Predictions of a model fitted to DFT (not first-principles results)

- CBi (space group P-3): ML-r2SCAN (remark: without LO-TO splitting) highest optical phonon frequency at Γ 1608 1/cm
- molybdenum(111)/1L-MoSSe (S side down): ML-r²SCAN+rVV10 unrelaxed work of adhesion 2.4 J m⁻²
- cobalt disilicide (111)/1L-WSe2: ML-r²SCAN+rVV10 with HSE06 band edges (remark: this method failed a lab check) ΦBn 1.5 eV
- amorphous SiO2/HfO2 with an oxide layer of 75% Eu and 25% Ag: ML-r2SCAN (remark: a learned potential made the glass; this method failed a lab check; the HfO2 is largely crystalline) threshold voltage shift ΔVth -0.69 V
- cubic carbon(110) on top of cubic cadmium sulfide (110): ML-r²SCAN+rVV10 with HSE06 band edges VBM of C relative to CdS 0.5 eV
- ZnTeO4 (space group P2/c): ML-r²SCAN+rVV10 G 66 GPa
- Rh2PtGa3 (space group Cmmm): ML-r2SCAN Drude plasma frequency 5.5 eV
- (001) TaGeAs surface (space group P4/nmm): ML-r2SCAN specific surface energy 0.9 J m⁻²